Surrogate-model predictions for materials that may not exist

We ran ML-r2SCAN+rVV10 on Mn2HgO2IBr (Cm) and found that its predicted smallest same-k valence-to-conduction gap with SOC is 1.39 eV. We ran ML-HSE on PbClF (R-3, no. 148) and found that its predicted smallest same-k valence-to-conduction gap with SOC is 4.52 eV. When MgZnVO4(OH) (Pnma) is calculated with ML-r²SCAN, the predicted smallest same-k valence-to-conduction gap with SOC is 3.16 eV. We ran ML-r2SCAN+rVV10 on C11H12FIP4O3 (P1, no. 1) and found that its predicted smallest same-k valence-to-conduction gap with SOC is 3.48 eV. We ran ML-r²SCAN on Ti2Mg2KP3O14 (Pc, no. 7) and found that its predicted smallest same-k valence-to-conduction gap with SOC is 3.46 eV. When Sc3Rb2KF12 (R-3m, no. 166) is calculated with ML-r²SCAN, the predicted smallest same-k valence-to-conduction gap with SOC is 7.08 eV. We ran ML-r²SCAN on ReK2N3 (Cmcm, no. 63) and found that its predicted smallest same-k valence-to-conduction gap with SOC is 0.88 eV. When Sn3K2Br8 (C2/m, no. 12) is calculated with ML-r2SCAN+rVV10, the predicted smallest same-k valence-to-conduction gap with SOC is 2.76 eV. When Bi4SnS7 (Cm) is calculated with ML-HSE, the predicted smallest same-k valence-to-conduction gap with SOC is 0.42 eV. We ran ML-r2SCAN+rVV10 on UBa2LiTe5 (Cmc21, no. 36) and found that its predicted smallest same-k valence-to-conduction gap with SOC is 0.29 eV. We ran ML-GW (G0W0@r2SCAN) on SrSiP2O8 (C2/m, no. 12) and found that its predicted smallest same-k valence-to-conduction gap with SOC is 9.07 eV. When SrHg(SO4)2 (C2/m) is calculated with ML-HSE, the predicted smallest same-k valence-to-conduction gap with SOC is 4.82 eV. When Ti2SiSn2Ge4O14 (C2/m, no. 12) is calculated with ML-r²SCAN, the predicted smallest same-k valence-to-conduction gap with SOC is 2.27 eV. When SnLaF5 (C2/c, no. 15) is calculated with ML-r²SCAN, the predicted smallest same-k valence-to-conduction gap with SOC is 4.39 eV. We ran ML-r2SCAN+rVV10 on CsLiThS3 (Cmcm) and found that its predicted smallest same-k valence-to-conduction gap with SOC is 3.22 eV. We ran ML-r2SCAN+rVV10 on ZnSb2O4 (C2/m) and found that its predicted smallest same-k valence-to-conduction gap with SOC is 3.05 eV. We ran ML-HSE on Zn2KRb2Br7 (I4/mmm, no. 139) and found that its predicted smallest same-k valence-to-conduction gap with SOC is 3.39 eV. When TiPtON2 (I4mm, no. 107) is calculated with ML-r²SCAN, the predicted smallest same-k valence-to-conduction gap with SOC is 1.15 eV. When P4N3Cl11 (C2) is calculated with ML-HSE, the predicted smallest same-k valence-to-conduction gap with SOC is 4.54 eV. When BiOAt (P4/nmm) is calculated with ML-r2SCAN+rVV10, the predicted smallest same-k valence-to-conduction gap with SOC is 0.47 eV. When CsK2Cl3 (Immm, no. 71) is calculated with ML-r2SCAN+rVV10, the predicted smallest same-k valence-to-conduction gap with SOC is 5.52 eV. When CuBaF6 (P-1, no. 2) is calculated with ML-HSE, the predicted smallest same-k valence-to-conduction gap with SOC is 2.19 eV. We ran ML-r2SCAN+rVV10 on Sr4SiP4 (P-43n, no. 218) and found that its predicted smallest same-k valence-to-conduction gap with SOC is 1.52 eV. When Fr3P (P63/mmc, no. 194) is calculated with ML-HSE, the predicted smallest same-k valence-to-conduction gap with SOC is 0.42 eV.